Estimates, from a fitted model

# ML-estimated microhardness [GPa]; ML-estimated polycrystalline bulk modulus [GPa]; ML-estimated formation enthalpy [eV/atom]; ML-estimated thermal conductivity [W/(m K)]; ML-estimated melting temperature [K]
Ba3GaB2N5 5.4 72 -1.06 2.08 1500
Ho2.25La0.75NbO7 8.5 140 -3.65 0.89 2300
Zr2HfIn [Fm-3m] 4.69 100 -0.30 17.0 1900
Ba2ErPO6 8.6 140 -3.39 2.88 2100
H0.46V0.94Ru0.06O2 8.5 130 -2.20 3.33 1400
TaNbVPtCo 8.4 240 -0.36 6.6 1800
As6Se7 0.481 14 -0.13 1.29 590
Os7Si3 13.5 330 -0.17 11.9 2200